All values below are estimates from a machine-learned model of what the named method would give, not calculations or measurements. Some random noise has been added.

The surrogate HSE06 data give the pair dissociation energy (energy needed to split the neutral pair into isolated neutral defects) for the C_Mo substitutional defect in the first coordination shell of one sulfur atom in place of a host Mo atom in 1L MoTe2 as 0.4 eV.
When a defect pair of interstitial Mo and a Nb dopant on a Mo site in molybdenite (MoS2) (P63/mmc, No. 194) is treated with surrogate HSE06, the complex binding energy (energy released on pairing) for neutral defects is 1.11 eV.
[surrogate HSE06] The E_b (energy released on pairing) for neutral pair from neutral constituents for the N_S–Si_S pair in 2H-WS2 (P6_3/mmc) is 0.5 eV.
Using surrogate HSE06, we find that the binding energy (drop in energy from two distant neutral defects to one neutral pair) for a pair of adjacent defects in 1L WSe2 comprising arsenic at a site normally held by W and carbon at a site normally held by Se is about 0.2 eV.
This section concerns a nickel–barium defect pair (Ni(i)–Ba(Cu)) in cubic Cu2O (Pn-3m), whose binding energy for neutral defects (energy released on pairing) in surrogate HSE06 is 0.45 eV.
In this work, the binding energy of the complex (> 0 is attractive) for neutral pair from neutral constituents for the complex formed by P substituting for Sb and a Nb interstitial in GaSb-I at the surrogate HSE06 level is 0.17 eV.
The entry for a vacancy of O next to Hf on Ce's site in ceria (CeO2) (Fm-3m) records the surrogate HSE06 pairing energy for neutral pair from neutral constituents (isolated defects minus complex) as 0.37 eV.
Estimated binding energy E_b (energy released on pairing) for neutral pair from neutral constituents for the (Zr_Sc + Fe_i) complex in cubic Sc2O3 (Ia-3) (surrogate HSE06): 0.0 eV.
The surrogate HSE06 functional places the pairing energy (neutral defects, energy cost of separating the pair) for the C-Fe pair (C_Ge–Fe_Ge) in rutile GeO2 (P4_2/mnm) at 0.86 eV.
